Task: estimate the ML-r²SCAN with HSE06 band edges result for a vanadium antisite on the Fe site in V3Fe5P2O20 (#141) (remark: further charges may be stable).
Answer: donor ionization energy (+/0) 1.4 eV

Q: What does ML-DFT-HSE06 give for a Mg-for-Zn substitution in BaZn3S4 (#215) (remark: further charges may be stable)?
A: The donor ionization energy (+/0) is 3.0 eV.

Task: estimate the ML-DFT-HSE06 result for interstitial Ga in Cs4Be3O5 (#15) (remark: further charges may be stable).
Answer: donor ionization energy (+/0) 1.2 eV

Task: estimate the ML-DFT-HSE06 result for B on Nb's site in Nb2Pd3Se8 (Pbam) (remark: further charges may be stable).
Answer: donor ionization energy (+/0) 0.7 eV

Task: estimate the ML-r²SCAN with HSE06 band edges result for a F-for-S substitution in shandite-type Co3InSnS2 (remark: further charges may be stable).
Answer: donor ionization energy (+/0) 0.2 eV

Q: What does ML-DD-RSH-CAM give for a F interstitial in lithium hexafluorogallate (Li3GaF6) (#33) (remark: further charges may be stable)?
A: The donor ionization energy (+/0) is 8.5 eV.

Q: What does ML-DFT-HSE06 give for a Fe-for-Er substitution in CsErCdTe3 (#63) (remark: further charges may be stable; 4f levels left out)?
A: The donor ionization energy (+/0) is 2.3 eV.

Task: estimate the ML-r²SCAN with HSE06 band edges result for a F-for-O substitution in LiC2O2 (#12) (remark: further charges may be stable).
Answer: donor ionization energy (+/0) 1.9 eV

Task: estimate the ML-r²SCAN with HSE06 band edges result for interstitial Se in MnInAlSe4 (Cc) (remark: further charges may be stable).
Answer: donor ionization energy (+/0) 1.8 eV

Q: What does ML-r²SCAN+rVV10 with HSE06 band edges give for a F-for-S substitution in P2Se2S (#8) (remark: further charges may be stable)?
A: The donor ionization energy (+/0) is 0.9 eV.

Task: estimate the ML-DFT-HSE06 result for a Nb-for-Zr substitution in La2ZrN2S2 (#139) (remark: further charges may be stable).
Answer: donor ionization energy (+/0) 0.1 eV

Task: estimate the ML-r²SCAN with HSE06 band edges result for Sb on Ge's site in GeO2 (P42/mnm) (remark: further charges may be stable).
Answer: donor ionization energy (+/0) 0.0 eV

Task: estimate the ML-r²SCAN with HSE06 band edges result for a S-for-N substitution in YSc2N3 (#164) (remark: further charges may be stable).
Answer: donor ionization energy (+/0) 0.0 eV

Q: What does ML-DFT-HSE06 give for Te on La's site in La2TeO6 (I41/acd) (remark: further charges may be stable)?
A: The donor ionization energy (+/0) is 1.7 eV.

Task: estimate the ML-DFT-HSE06 result for a Te interstitial in ordered Zn0.125Mg0.875Te (#1) (remark: further charges may be stable).
Answer: donor ionization energy (+/0) 2.5 eV

Q: What does ML-r²SCAN with HSE06 band edges give for a P interstitial in Sr2PN3 (#15) (remark: further charges may be stable)?
A: The donor ionization energy (+/0) is 1.9 eV.

Q: What does ML-r²SCAN with HSE06 band edges give for a Ca-for-Ag substitution in ordered AgGa0.5Al0.5S2 (#82) (remark: further charges may be stable)?
A: The donor ionization energy (+/0) is 0.0 eV.

Task: estimate the ML-r²SCAN with HSE06 band edges result for a F-for-S substitution in Dy2OS2 (#14) (remark: further charges may be stable; 4f levels left out).
Answer: donor ionization energy (+/0) 0.1 eV

Q: What does ML-r²SCAN with HSE06 band edges give for a Br-for-Se substitution in LaCuSe2 (#14) (remark: further charges may be stable)?
A: The donor ionization energy (+/0) is 0.0 eV.

Q: What does ML-r²SCAN with HSE06 band edges give for interstitial H in YMo2SbO9 (#15) (remark: further charges may be stable)?
A: The donor ionization energy (+/0) is 1.5 eV.

Q: What does ML-r²SCAN with HSE06 band edges give for Mg on As's site in Mg2MnAsO6 (P1) (remark: further charges may be stable)?
A: The donor ionization energy (+/0) is 2.7 eV.

Q: What does ML-DFT-HSE06 give for B on N's site in GaAl3N4 (P-43m) (remark: further charges may be stable)?
A: The donor ionization energy (+/0) is 3.0 eV.

Q: What does ML-r²SCAN+rVV10 with HSE06 band edges give for a Ga interstitial in Zn3Ga2As4 (#15) (remark: further charges may be stable)?
A: The donor ionization energy (+/0) is 0.0 eV.

Q: What does ML-DFT-HSE06 give for an Al-for-Zn substitution in ordered Mg0.125Zn0.875O (#8) (remark: further charges may be stable)?
A: The donor ionization energy (+/0) is 0.0 eV.